Estimated by a model fitted to DFT

Calculations on a P-3m1 zirconium disulfide (0001)/Pna2_1 zinc chloride (100) junction with surrogate r2SCAN+rVV10 yield a work of separation of 0.3 J m-2.
With surrogate r2SCAN+rVV10, we obtain for Pnma Ru2Si(010) on Pbam Ti9Se2(010) a work of separation of 3.3 J m-2.